1. Al1 Ir1 Mn3 (P212121, no. 19), (021) facet: ML-r2SCAN meta-GGA work function Φ 4.11 eV
2. amorphous Lu15Ga8Te77: ML-r²SCAN with HSE06's shift (remark: a learned potential made the glass; this method failed a lab check) predicted Eg (Tauc) 0.85 eV
3. Pd(111) on TiO2(110) (rutile structure): ML-r²SCAN+rVV10 (remark: this method failed a lab check) work of separation 1.09 J m⁻²
4. Na3Zn2SrZr3Ta3O18 (P3m1): ML-r2SCAN meta-GGA optical dielectric constant calculated with r2SCAN 4.43
5. amorphous Si59Zr18Ga14W9 oxide: ML-r²SCAN with HSE06's shift (remark: a learned potential made the glass; this method failed a lab check) predicted Eg (Tauc) 4.90 eV
6. Al15 Er4 Y1 (R-3m, no. 166): ML-DFT (PBEsol) bulk modulus B 85 GPa
7. Li1 Pb2 S5 U1 (Cmc21, no. 36): ML-HSE06 hybrid DFT predicted electronic band gap 1.74 eV
8. amorphous HfO2-Al2O3-MgO (22.7 mol% Al2O3 and 12.3 mol% MgO, balance HfO2): ML-r²SCAN+rVV10 (remark: a learned potential made the glass) formation energy per atom -3.50 eV/atom
9. Fe2 Ga1 In3 Mg3 Te18 Zn6 (P21/c, no. 14): ML-HSE06 hybrid DFT high-frequency dielectric constant 7.66
10. Li1 O2 (Cccm, no. 66), (011) facet, from the bulk band edges: ML-r2SCAN meta-GGA IP 5.19 eV
11. Li2 Sn1 Te3 (Imm2, no. 44): ML-r²SCAN+rVV10 formation energy -0.65 eV/atom
12. BaNaB2O5 (Pmm2): ML-r2SCAN meta-GGA (remark: without LO-TO splitting) highest optical phonon frequency at Γ 1464 1/cm